Estimates for ideal, clean interfaces

Calculations on Li3NbO4(110) grown on InGaAs2(100) [zincblende (110)] with ML-predicted r2SCAN+rVV10 yield an ideal work of separation of 0.57 J m-2.
With ML-predicted r2SCAN+rVV10, we obtain for RuO2(110) grown on HgCdTe2(100) [zincblende (110)] (remark: this method failed a lab check: work of separation) an ideal work of separation of 0.99 J m-2.
Calculations on NdPt2(111) grown on AgCoO2(0001) with ML-predicted r2SCAN+rVV10 (remark: this method failed a lab check: work of separation) yield an ideal work of separation of 3.5 J m-2.
With ML-predicted r2SCAN+rVV10, we obtain for NdMg2(111) grown on Na2PtO2(011) (remark: this method failed a lab check: work of separation) an ideal work of separation of 1.18 J m-2.
With ML-predicted r2SCAN+rVV10, we obtain for Ag3Sn(001) grown on LaNbO4(010) (remark: this method failed a lab check: work of separation) an ideal work of separation of 0.5 J m-2.
Calculations on Fm-3m GdSb(100) on Cc Ga2S3(010) with ML-predicted r2SCAN+rVV10 (remark: this method failed a lab check: work of separation) yield an ideal work of separation of 0.81 J m-2.
Calculations on Bi2Ir2O7(110) grown on MgI2(0001) with ML-predicted r2SCAN+rVV10 (remark: this method failed a lab check: work of separation) yield an ideal work of separation of 0.4 J m-2.
With ML-predicted r2SCAN+rVV10, we obtain for Mo3Ga(111) grown on Tm(0001) an ideal work of separation of 3.81 J m-2.
Calculations on Pd7Se2(10-1) grown on In2S3(001) with ML-predicted r2SCAN+rVV10 (remark: this method failed a lab check: work of separation) yield an ideal work of separation of 1.19 J m-2.
With ML-predicted r2SCAN+rVV10, we obtain for Fe(110) grown on Pd16S7(110) an ideal work of separation of 3.45 J m-2.
With ML-predicted r2SCAN+rVV10, we obtain for Pm-3n Mo3Si(110) on Fm-3m Ac(111) an ideal work of separation of 3.01 J m-2.
Calculations on P63/mcm Zr5Al3C(10-10) on I4/mcm TlInTe2(110) with ML-predicted r2SCAN+rVV10 (remark: this method failed a lab check: work of separation) yield an ideal work of separation of 1.86 J m-2.
With ML-predicted r2SCAN+rVV10, we obtain for Fd-3m NdMg2(111) on Pnma BaCO3(001) (remark: this method failed a lab check: work of separation) an ideal work of separation of 0.91 J m-2.
Calculations on GdSb(100) grown on SrY2O4(001) with ML-predicted r2SCAN+rVV10 (remark: this method failed a lab check: work of separation) yield an ideal work of separation of 1.14 J m-2.
With ML-predicted r2SCAN+rVV10, we obtain for AgInSe2(110) grown on KI(100) an ideal work of separation of 0.23 J m-2.
With ML-predicted r2SCAN+rVV10, we obtain for CuInSe2(110) grown on Zn3P2(100) an ideal work of separation of 1.24 J m-2.
Calculations on Fm-3m Th(111) on R-3c Al2O3(0001) with ML-predicted r2SCAN+rVV10 (remark: this method failed a lab check: work of separation) yield an ideal work of separation of 1.78 J m-2.
Calculations on NiSi(011) grown on TaNi3(001) with ML-predicted r2SCAN+rVV10 yield an ideal work of separation of 3.83 J m-2.
Calculations on RbAgO(110) grown on CaAgAs(10-10) with ML-predicted r2SCAN+rVV10 yield an ideal work of separation of 0.7 J m-2.
With ML-predicted r2SCAN+rVV10, we obtain for Ca3GeO(121) grown on Ca3SiO(100) an ideal work of separation of 2.05 J m-2.
With ML-predicted r2SCAN+rVV10, we obtain for LuPd(100) grown on CdSiAs2(110) (remark: this method failed a lab check: work of separation) an ideal work of separation of 2.56 J m-2.
With ML-predicted r2SCAN+rVV10, we obtain for Imm2 Cu2SnTe3(010) on P-3m1 AgScSe2(10-10) (remark: this method failed a lab check: work of separation) an ideal work of separation of 0.33 J m-2.
With ML-predicted r2SCAN+rVV10, we obtain for PrPt2(111) grown on CaMg2As2(0001) (remark: this method failed a lab check: work of separation) an ideal work of separation of 1.77 J m-2.
Calculations on Ta2Se(001) grown on NaInS2(10-14) with ML-predicted r2SCAN+rVV10 (remark: this method failed a lab check: work of separation) yield an ideal work of separation of 0.38 J m-2.